| Compound | Symmetry | Case | Functional | Remark | Result |
|---|---|---|---|---|---|
| amorphous Ge-S-Si-Sb (25 at.% S, 23 at.% Si and 5 at.% Sb, balance Ge) | - | - | ML-r²SCAN+rVV10 | a learned potential made the glass | energy of formation 0.0 eV/atom |
| Sr5Co16Si8 | Cmmm, No. 65 | (100) slab | ML-DFT (r2SCAN) | - | surface energy 1.1 J m-2 |
| Ru(0001) on LiNbO3(11−20) (lithium niobate structure) | - | - | ML-r²SCAN+rVV10 with HSE06 band edges | - | electron injection barrier 1.2 eV |
| AgAlCl4 | P-42c, No. 112 | Cl vacancy | ML-DD-RSH-CAM | further charges may be stable | (0/-1) CTL above the VBM 5.0 eV |
| Cu3Sb | Pmmn, No. 59 | single Cu ↔ Sb site swap, charge: 0 | ML-DFT (r2SCAN) | - | site-exchange energy for two neighboring atoms 0.9 eV |
| Sr3YIrO6 | R-3c, No. 167 | - | ML-DFT (r2SCAN) | - | static ε_r 13 |
| ordered Hg0.5Cd0.5Te0.375S0.625 | P-4m2, No. 115 | (118) slab | ML-DFT (r2SCAN) | - | ionisation energy 5.6 eV |
| largely disordered Y3Ti on amorphous Al2O3 with 7 O/nm² between them | - | - | ML-DFT (r2SCAN) | a learned potential made the glass; this method failed a lab check | eWF 3.1 eV |